Output of a DFT surrogate for possibly hypothetical materials (not first-principles results)

## Cs2BaHf2O6 (space group I4/mmm)
ML-hybrid DFT (HSE06) results
predicted energy band gap: 4.36 eV

## BaBi7Mn8O23 (space group Pm)
ML-hybrid DFT (HSE06) results
predicted energy band gap: 1.26 eV

## triclinic Sn₂CdHgLi₄Se₈ (space group No. 1)
ML-DD-r2SCANH with spin-orbit coupling results
predicted energy band gap: 2.68 eV

## monoclinic SrSbCl (space group No. 11)
ML-hybrid DFT (HSE06) results
predicted energy band gap: 0.00 eV

## orthorhombic Sn₂SrS₃ (space group No. 44)
ML-hybrid DFT (HSE06) results
predicted energy band gap: 0.74 eV

## Sn2TeBr2 (space group R-3m)
ML-evGW0 results
predicted energy band gap: 1.74 eV

## triclinic Nb₇GaNa₂₆O₃₂ (space group No. 1)
ML-hybrid DFT (HSE06) results
predicted energy band gap: 4.80 eV

## orthorhombic CuSiO₃ (space group No. 62)
ML-hybrid DFT (HSE06) results
predicted energy band gap: 4.05 eV